Estimates, from a fitted model

ML-estimated band gap [eV]
RbGaSn2S6 2.72
Te2AlO5 (Cmcm) 3.98
In2GePbSe6 1.64
CsEr2Ag3Te4.75Se0.25 1.28
KAlS2 (R-3m) 4.36
LiSrI2 1.98
Ca0.85Sr0.15O 6.41
Ag5Sb(S2Cl)2 2.01
KB3Ta2S10 (I41/a) 2.18
RbTbHgS3 3.01
In0.14Ga0.9As0.86P0.1 1.37
RbI0.9Cl0.1 (Fm-3m) 5.88
BaScAgS3 2.24
BaNiSO 1.03
FeO6SbBa2 2.13
Gd4Si(SeO)4 (C2/m) 1.92
Sm0.05Eu1.78Ta15O32 0.27
Ba3GaO4F 4.92
TmSeBO2 3.37
La4Te3S6O6 2.35
Al0.75In0.25P 2.40
CaCe2O4 3.02
Ag2Hg2Se3O12 2.51
PbBi0.2Sb1.8Te4 0.23
In0.98Y0.02Cu3S2 1.15
Ag0.1TePb0.9 0.30
RbMn3FeC12Cl21 3.37
RbEuBr3 2.96
Al0.9Ga0.1H3 4.01
SiAg2PdS4 1.82
TaO2F0.4H0.6 1.96
Cs2AgBiBr0.9I5.1 1.98